Formula & Theory & Remark & Work of separation [J m-2] \\
\hline
cubic Laves phase MgCu₂(111) on α-CaF₂(110), coincidence cell 2 & ML-r²SCAN+rVV10 & this method failed a lab check & 0.8 \\
orthorhombic Si₂N₂O(110) on hexagonal PbI₂(0001) [4H polytype] & ML-r²SCAN+rVV10 & this method failed a lab check & 0.3 \\
fcc Cu(111) on tetragonal CuGaS₂(101), coincidence cell 2 & ML-r²SCAN+rVV10 & this method failed a lab check & 1.4 \\
Fm-3m NaCl(100) on I-42d AgInS2(101) & ML-r²SCAN+rVV10 & this method failed a lab check & 0.2 \\
cubic CdTe(100) on cubic C(110), coincidence cell 4 & ML-r²SCAN+rVV10 & this method failed a lab check & 1.3 \\
hexagonal AlN(11-20) on orthorhombic Na₂PtO₂(001), coincidence cell 3 & ML-r²SCAN+rVV10 & this method failed a lab check & 1.4 \\
hexagonal Zr₅Al₃C(10-10) on cubic InAs(110) & ML-r²SCAN+rVV10 & this method failed a lab check & 1.9 \\
orthorhombic CoAsS(010) on rhombohedral FeBO₃(0001) & ML-r²SCAN+rVV10 & this method failed a lab check & 0.7 \\
P63/mmc Zr2InN(0001) on R-3c Ni3C(10-14) & ML-r²SCAN+rVV10 & this method failed a lab check & 4.8 \\
rhombohedral Ba₃W₂O₉(01-12) on body-centered cubic W(110) & ML-r²SCAN+rVV10 & this method failed a lab check & 1.5 \\
orthorhombic LaInO₃(001) on tetragonal AgInSe₂(110) & ML-r²SCAN+rVV10 & this method failed a lab check & 1.1 \\
tetragonal TiAl₃(112) on rhombohedral SnSb₂Te₄(0001) & ML-r²SCAN+rVV10 & this method failed a lab check & 0.9 \\
Fm-3m LaTe(100) on Fm-3m NaCl(100) & ML-r²SCAN+rVV10 & this method failed a lab check & 0.3 \\
orthorhombic ScAlN₂(010) [wurtzite (10-10)] on tetragonal Sr₄P₂O(001), coincidence cell 3 & ML-r²SCAN+rVV10 & this method failed a lab check & 1.2 \\
pyrite CuS₂(100) on hexagonal ScAl₃C₃(0001) & ML-r²SCAN+rVV10 & this method failed a lab check & 1.8 \\
body-centered cubic Li(100) on trirutile MgSb₂O₆(001) & ML-r²SCAN+rVV10 & this method failed a lab check & 4.6 \\
orthorhombic Sb₂Se₃(101) on cubic BaSnO₃(110) & ML-r²SCAN+rVV10 & this method failed a lab check & 0.7 \\
face-centered cubic Al(110) on hexagonal MoTe₂(0001) & ML-r²SCAN+rVV10 & this method failed a lab check & 0.5 \\
hexagonal Hf₃Al₃C₅(0001) on cuprite Cu₂O(110) & ML-r²SCAN+rVV10 & this method failed a lab check & 3.3 \\
orthorhombic ScGe(010) on cubic InP(110) & ML-r²SCAN+rVV10 & this method failed a lab check & 1.3 \\
tetragonal BaAu₂O₄(100) on hexagonal MoP(10-11) & ML-r²SCAN+rVV10 & this method failed a lab check & 3.6 \\
P63/mcm Ta5N6(0001) on Pnma Nd2S3(100) & ML-r²SCAN+rVV10 & this method failed a lab check & 1.7 \\
hexagonal Sc₅Ge₃(0001) on zircon-type ZrSiO₄(110) & ML-r²SCAN+rVV10 & this method failed a lab check & 1.5 \\
Pn-3m Ag2O(110) on Pm-3m BaSnO3(110) & ML-r²SCAN+rVV10 & this method failed a lab check & 1.3 \\